Machine-learning estimates, not calculations

formula & theory & remark & ideal work of separation [J/m^2] \\
\hline
tetragonal Mo$_5$Ge$_3$(100) on cubic LaSn$_3$(100) & estimated r2SCAN+rVV10 & - & 2.17 \\
orthorhombic ScSi(010) on orthorhombic BaB$_2$Se$_6$(001) & estimated r2SCAN+rVV10 & this method failed a lab check: work of separation & 1.48 \\
cubic NiAl(110) on tetragonal IrO$_2$(110) & estimated r2SCAN+rVV10 & - & 3.1 \\
Ti(0001)/NaCl(110) interface & estimated r2SCAN+rVV10 & this method failed a lab check: a work of adhesion's change between two substrates & 0.87 \\
Pm-3m SrMg(111) on P63/mmc Tl(0001) & estimated r2SCAN+rVV10 & - & 1.2 \\
cubic Po(100) on orthorhombic SiSe$_2$(010) & estimated r2SCAN+rVV10 & this method failed a lab check: work of separation & 0.31 \\
tetragonal V$_3$S(110) on hexagonal MoP(10$\bar{1}$0) & estimated r2SCAN+rVV10 & - & 3.58 \\
hexagonal GaS(0001) on orthorhombic SrY$_2$O$_4$(100) & estimated r2SCAN+rVV10 & - & 0.38 \\